# Values estimated by a neural network for possibly hypothetical materials (not calculations)

When the (10-12) facet of thorium hafnium nitride ThHf<sub>2</sub>N<sub>3</sub> (P-3m1, No. 164) is calculated with an ML model of the study of adsorption in HSE06+D4 (starting from r²SCAN's structures), the ΔE<sub>ads</sub> of Cl (HSE06-D4) is -2.86 eV.
When the Ti-Sn-Rh-Al compound Ti<sub>2</sub>Sn<sub>3</sub>RhAl<sub>2</sub> (Pn-3m, No. 224) is calculated with ML-DFT (r2SCAN), the predicted band gap E<sub>g</sub> is 0.00 eV.
We ran ML-DFT (r2SCAN) on amorphous Al<sub>2</sub>O<sub>3</sub> with a crystalline Ir<sub>3</sub>W metal gate, with 4.5 interfacial O atoms per nm² (remark: a learned potential made the glass) and found that its unrelaxed work of separation is 1.89 J m-2.
When ordered LiGaTe<sub>1.5</sub>S<sub>0.5</sub> (C2, No. 5) is calculated with ML-DFT (r2SCAN), the static dielectric constant κ is 9.1.
We ran ML-DFT (r2SCAN) on Sr<sub>3</sub>Zn<sub>2</sub>Cu<sub>2</sub>As<sub>4</sub>P<sub>8</sub> (P2/m, No. 10) and found that its r2SCAN high-frequency relative permittivity is 10.8.
When the NbB/ZnSe(001) metal-semiconductor junction is calculated with ML-r²SCAN with HSE06 band edges (remark: this method failed a lab check), the Schottky barrier Φ<sub>n</sub> is 1.19 eV.
We ran ML-DFT (r2SCAN) on amorphous HfO<sub>2</sub> with a largely disordered SrTa metal gate, with 4.5 interfacial O atoms per nm² (remark: a learned potential made the glass) and found that its unrelaxed work of separation is 3.11 J m-2.
We ran ML-r²SCAN, quasi-harmonic to first order on the erbium iridium germanide ErIrGe<sub>2</sub> (Immm, No. 71) and found that its direction-averaged linear expansion coefficient α<sub>L</sub>(300 K) computed with the r2SCAN functional is 8.7 ppm/°C.